Surrogate-model predictions

Calculations on Nb migration by the vacancy mechanism in SiC (space group F-43m) (3C, on Si's site, paired with a vacancy of Si, charge -1) with ML-estimated HSE06 yield a migration barrier of 4.86 eV.
Calculations on interstitial Ga diffusion in bixbyite In2O3 (space group Ia-3) (charge state +1) with surrogate r²SCAN yield a migration barrier of 0.94 eV.
Calculations on diffusion of the Cu_Ru-V_Ru complex in Ru with estimated r²SCAN yield a migration barrier of 2.08 eV.
With estimated r²SCAN, we obtain for diffusion of the O_P-V_P complex in gallium phosphide (GaP) (charge state -2) a migration barrier of 2.77 eV.
With ML-predicted r²SCAN, we obtain for diffusion of the As_Zn-V_Zn complex in zinc oxide (ZnO) (charge state +1) a migration barrier of 2.08 eV.
Calculations on interstitial Co diffusion in bixbyite Y2O3 (space group Ia-3) (charge state +3) with ML-estimated r²SCAN yield a migration barrier of 1.54 eV.
With estimated HSE06, we obtain for interstitial Hf diffusion in rhombohedral LiTaO3 (space group R3c) (charge state +2) a migration barrier of 1.92 eV.
With estimated r²SCAN, we obtain for Mn migration by the interstitial mechanism in Al2O3 (space group C2/m) (θ-phase, charge +1) a migration barrier of 0.35 eV.
Calculations on diffusion of the W_Ga-V_Ga complex in gallium arsenide (GaAs) (charge state 0) with ML-r²SCAN yield a migration barrier of 2.26 eV.
With surrogate r²SCAN, we obtain for interstitial N diffusion in monoclinic HfO2 (space group P21/c) (charge state +3) a migration barrier of 1.55 eV.
Calculations on Cl migration by the vacancy mechanism in CaF2 (space group Fm-3m) (fluorite-type, on F's site, paired with a vacancy of F, charge +3) with ML-predicted HSE06 yield a migration barrier of 1.84 eV.
Calculations on interstitial N diffusion in Nb with ML-r²SCAN yield a migration barrier of 1.27 eV.